Estimates, from a fitted model

Columns: ML-estimated hardness [gigapascals]; ML-estimated enthalpy of formation from the elements [eV/atom]; ML-estimated characteristic Debye temperature [K]; ML-estimated bulk modulus B [GPa]; ML-estimated Young's modulus [GPa]
Ho₂H₂C: 6.6, -0.68, 380, 94, 147
SrBi₀.₆Si₂B₁.₄O₈: 8, -2.86, 500, 92, 136
LaMn₄Ge₈: 5.6, -0.30, 370, 97, 155
C2Ge4Ni6Zr3: 5.7, -0.61, 370, 172, 169
SbPSe3: 1.1, -0.19, 180, 28.4, 32.5
Nd₃.₆₂Ca₁.₃₈Ge₄: 4.1, -0.90, 280, 66, 98
TiGa: 4.2, -0.48, 450, 116, 192
Y2MgGe2: 5.5, -0.85, 380, 76, 138
CsGa(SiSe3)2: 2.7, -0.87, 180, 22.2, 32.0
BaO₆ (barium ozonide): 1.7, -0.81, 220, 24.4, 27.6
ErW0.03Cr0.97B4 (Pbam): 25, -0.71, 780, 219, 448
YNbPd2Si2: 9, -0.89, 390, 158, 208
ErPd₃Se₄ (Pm3̄n): 2.9, -0.85, 210, 98, 66
Pt0.9Pd0.1: 0.76, 0.01, 240, 280, 176
Ba₀.₁Cr₀.₉MnFeCoNi: 2.4, -0.09, 390, 126, 176
SrPrAgSb₃: 2.1, -0.87, 210, 51, 65